Estimates, from a fitted model

Columns: ML-estimated heat conductivity [W m⁻¹ K⁻¹]; ML-estimated bulk modulus [GPa]; ML-estimated linear thermal expansion coefficient [10⁻⁶/K]
As3PF20: 1.40 9.4 28.6
CuLaSb: 2.29 70 13.8
Zn0.88Be0.12Se: 4.91 68 8.5
KCaSb: 2.26 24.8 21.2
Na9BiTe6: 0.66 21.0 29.8
bromine trichloride (BrCl3): 1.06 7.0 48.0
Cd0.94Ca0.06F2: 2.85 99 19.1
Li1.92K0.08Te4O9 [Pccn]: 1.54 34.6 18.7